Estimated by a model fitted to DFT

germanium, interstitial Cu next to interstitial H by surrogate HSE06 → binding energy evaluated at the valence band's top 0.1 eV
argutite (GeO2), nearest-neighbour configuration of a single Ga atom replacing Ge and interstitial C by ML-predicted HSE06 → binding energy for Ga_Ge(-1) + C_i(0) → Ga_Ge–C_i(-1) 0.28 eV
zinc-blende InP, substitutional Be on the In site and the B_In substitutional defect on neighbouring sites by ML-HSE06 → binding energy for all-neutral constituents -0.16 eV
wurtzite ZnO in P63mc, Mn_Zn-Na_i complex by surrogate HSE06 → complex binding energy for total charge +1 0.11 eV
wurtzite GaN in P63mc, Zn_Ga-Mn_i complex by ML-estimated HSE06 → binding energy (positive if they attract) (Zn_Ga(-1) + Mn_i(+2) → Zn_Ga–Mn_i(+1)) 1.6 eV
monoclinic HfO2, single O interstitial and Fe at a site normally held by Hf side by side by surrogate HSE06 → charge-neutral pair binding energy 0.71 eV
rutile SnO2, interstitial Ni atom paired with the Na_Sn substitutional defect at nearest-neighbour distance by estimated HSE06 → complex binding energy, Na_Sn(-1) + Ni_i(+2) → Na_Sn–Ni_i(+1) 3.43 eV
bixbyite In2O3 in Ia-3, nearest-neighbour pair of Al occupying one In site and Ca at a site normally held by In by ML-HSE06 → charge-neutral pair binding energy 0.44 eV
tungstenite (WS2) in P63/mmc, 1NN complex of the Ni interstitial with Cl occupying one S site by surrogate HSE06 → binding energy for E_F pinned at the conduction band's bottom 0.08 eV
3C-SiC, Ni_i defect and an interstitial H atom side by side by estimated HSE06 → binding energy of the +2 complex -0.21 eV
c-BN, single Be atom replacing B and Ca substituting for B side by side by ML-HSE06 → binding energy (positive if they attract) (Be_B(-1) + Ca_B(0) → Be_B–Ca_B(-1)) 0.34 eV
HfZrO4 in Pc, Sr_Hf-W_Hf complex, an ordered alloy by estimated HSE06 → binding energy for all-neutral constituents 5.05 eV
α-quartz SiO2, Ga_O substitutional defect as a nearest neighbour of Zr substituting for Si by estimated HSE06 → neutral complex dissociation energy 0.75 eV
alpha-tin monoxide in P4/nmm, #129, defect pair of interstitial vanadium and a C-for-Sn substitution by ML-HSE06 → binding energy (positive if they attract) (C_Sn(0) + vanadium_i(+1) → C_Sn–vanadium_i(+1)) 1.42 eV
2H-WSe2, Mg atom occupying a W site beside a C_Se substitution by estimated HSE06 → binding energy (positive if they attract) (C_Se(0) + Mg_W(0) + h⁺ → C_Se–Mg_W(+1)) 1 eV
diamond cubic Si in Fd-3m, interstitial O beside Ag substituting for Si by ML-predicted HSE06 → equilibrium binding energy at the conduction band's bottom 0.48 eV
crystalline InGaZnO4, with Ga and Zn ordered in rows, one Ca atom in place of a host In atom in the first coordination shell of Ga at a site normally held by Zn by ML-estimated HSE06 → binding energy, neutral complex from neutral partners 2.9 eV
monoclinic Ga2O3, Li_Ga-V_Ga pair by ML-predicted HSE06 → binding energy (positive if they attract) (Li_Ga(-2) + v_Ga(-3) → Li_Ga–v_Ga(-5)) -1.68 eV
α-Al2O3, first-neighbour pair formed by substitutional S on the O site and Mg occupying one Al site by ML-HSE06 → binding energy associated with Mg_Al(-1) + S_O(+1) → Mg_Al–S_O(0) 0.78 eV
beta-Si3N4 in P63/m, oxygen on the nitrogen site next to a Zn_Si substitution by estimated HSE06 → binding energy (positive if they attract) (between neutral defects) 5.07 eV
zircon-type ZrSiO4, nearest-neighbour pair of the Ge-on-Zr substitution and Ca on the Si sublattice by estimated HSE06 → binding energy of the neutral pair 1.22 eV
anatase TiO2 in I41/amd, Ca on the Ti sublattice directly beside a single La atom replacing Ti by surrogate HSE06 → binding energy with the Fermi level at mid-gap -0.18 eV
zinc-blende GaAs in F-43m, nearest-neighbor pair of interstitial Fe and C on the As site by ML-HSE06 → pair binding energy (C_As(-1) + Fe_i(+1) → C_As–Fe_i(0)) 0.52 eV
bulk 2H-MoS2, nearest-neighbour configuration of the Ag-on-Mo substitution and Nb occupying one Mo site by ML-HSE06 → fixed-charge binding energy for Ag_Mo(0) + Nb_Mo(-1) + h⁺ → Ag_Mo–Nb_Mo(0) 0.31 eV